Values estimated by a neural network for real and hypothetical materials (not simulated directly)

[ML-r²SCAN] ordered Hf0.25Ti0.75Si [Pm]: bulk modulus = 154 GPa